Approximate values: calculated results with some random noise added.

Approximate DFT-HSE06 predicts the binding energy (positive if they attract) (Si_Zr(0) + O_i(0) → Si_Zr–O_i(0)) for interstitial O next to Si on the Zr site in monoclinic zirconium oxide (P2₁/c) to be 0.6 eV.
In the approximate DFT-HSE06 description of Na on the Cd site next to Ga on the Cd site in zinc-blende cadmium telluride, the binding energy (positive if they attract) (Fermi level at the valence band's top) is 0.59 eV.
Note that the approximate DFT-HSE06 binding energy (positive if they attract) (Fermi level at mid-gap) for Al on In's site next to Zr on In's site in bixbyite In2O3 (Ia-3) is about 0.13 eV.
Note that the approximate DFT-HSE06 binding energy (positive if they attract) (C_O(0) + N_O(-1) → C_O–N_O(-1)) for C on O's site next to N on O's site in alpha-quartz SiO2 (P3221) (remark: C_O–N_O(-1) has rearranged away from the named sites; C_O–N_O(-1) may not be converged) is 0.98 eV.
In the case of N on the O site next to N on the O site in rhombohedral lanthanum aluminum oxide, the binding energy (positive if they attract) (N_O(0) + N_O(+3) → N_O–N_O(+3)) from approximate DFT-r2SCAN is 3.90 eV.
The value we adopt for the approximate DFT-HSE06 binding energy (positive if they attract) (F_O(+1) + F_O(+1) → F_O–F_O(+2)) of F on the O site next to F on the O site in theta-aluminium oxide is about -0.38 eV.
In the case of Hf on Y's site next to Hf on Y's site in cubic Y2O3 (Ia-3), the binding energy (positive if they attract) (Fermi level at the host's own trapped hole's level) from approximate DFT-HSE06 is about -0.70 eV.
The approximate DFT-r2SCAN number for the binding energy (positive if they attract) (Li_Al(-2) + Ti_Al(0) → Li_Al–Ti_Al(-2)) of Ti on the Al site next to Li on the Al site in wurtzite aluminum nitride (P6₃mc) is about 0.23 eV.
